Machine-learning estimates, not calculations

## polar orthorhombic HfO2, Li_Hf-Lu_Hf complex
surrogate HSE06 results
binding energy of the complex formed via Li_Hf(-1) + Lu_Hf(-1) → Li_Hf–Lu_Hf(-2): 0.28 eV

## quartz (SiO2) in P3221, V_Si vacancy beside N replacing an O atom
estimated HSE06 results
energy released by the reaction N_O(-1) + v_Si(-4) → N_O–v_Si(-5): -2.43 eV

## wurtzite ZnO, Mg on the Zn sublattice immediately neighbouring the Zr_Zn substitutional defect
surrogate HSE06 results
E_B (neutral): 0.02 eV

## α-Al2O3, nearest-neighbor pair of a Cl_O substitution and boron in place of one aluminum atom
ML-predicted HSE06 results
Fermi-level-dependent binding energy at the conduction band's bottom: 2.48 eV

## 4H-SiC in P63mc, B on C's site next to Pt on C's site
ML-estimated HSE06 results
binding energy when E_F lies at mid-gap: 0.85 eV

## wurtzite GaN in P63mc, K on Ga's site next to La on Ga's site
ML-estimated HSE06 results
binding energy for K_Ga(-1) + La_Ga(0) → K_Ga–La_Ga(-1): 0.36 eV

## 2H-WSe2, nearest-neighbor pair of a W_i interstitial and a V_Se vacancy
estimated HSE06 results
neutral complex dissociation energy: 2.33 eV

## wurtzite AlN, interstitial Li next to interstitial N
ML-predicted HSE06 results
binding energy for Li_i(+1) + N_i(-3) → Li_i–N_i(-2): 2.64 eV

## Si-I, Se atom occupying a Si site paired with a Mn_i interstitial
estimated HSE06 results
binding energy (positive if they attract) (Se_Si(+1) + Mn_i(+1) → Se_Si–Mn_i(+2)): 0.42 eV

## rutile GeO2, nearest-neighbour configuration of Mo substituting for Ge and F on the O sublattice
ML-predicted HSE06 results
binding energy (positive if they attract) (Fermi level at the conduction band's bottom): 0.25 eV

## rutile SnO2, F_O-Li_i pair
ML-HSE06 results
stabilization energy of the pair in F_O(+1) + Li_i(+1) → F_O–Li_i(+2): -0.34 eV

## bixbyite In2O3, S_O substitution paired with S at an O site
ML-HSE06 results
E_B (neutral): 0.21 eV